Estimates for ideal, clean interfaces

- InPS4(100) on CoF2(101): ML-estimated r2SCAN+rVV10 interface separation energy 0.45 J/m^2
- YAg(110) on Nd2O2Se(0001): ML-estimated r2SCAN+rVV10 (remark: this method failed a lab check: work of separation) interface separation energy 1.45 J/m^2
- I41/amd Mg2NF(101) on P21/m V2O5(001): ML-estimated r2SCAN+rVV10 interface separation energy 0.83 J/m^2
- PrN(100) on TiO2(112) [I41/amd]: ML-estimated r2SCAN+rVV10 interface separation energy 1.27 J/m^2
- Tc(10-10) on HoS(100): ML-estimated r2SCAN+rVV10 interface separation energy 2.42 J/m^2
- Ni(111) on InP(111)B: ML-estimated r2SCAN+rVV10 (remark: this method failed a lab check: work of separation) interface separation energy 2.9 J/m^2
- LuPO4(110) on trigonal GeO2(10-10): ML-estimated r2SCAN+rVV10 interface separation energy 1.42 J/m^2
- SrAg5(0001) on trigonal GeO2(10-10): ML-estimated r2SCAN+rVV10 (remark: this method failed a lab check: work of separation) interface separation energy 2.81 J/m^2
- Pt2B(0001) on BaNbO3(100): ML-estimated r2SCAN+rVV10 interface separation energy 2.11 J/m^2
- TiB(210) covered by CuZn(110): ML-estimated r2SCAN+rVV10 (remark: this method has passed no lab check, and failed one on pairs that react) work of interfacial separation per unit area 3.37 J/m^2
- R-3m RbNdO2(0001) on P42/nmc HfO2(101): ML-estimated r2SCAN+rVV10 interface separation energy 0.51 J/m^2
- P4/mmm CuAu(101) on P4/nmm WO3(001): ML-estimated r2SCAN+rVV10 (remark: this method failed a lab check: work of separation) interface separation energy 0.61 J/m^2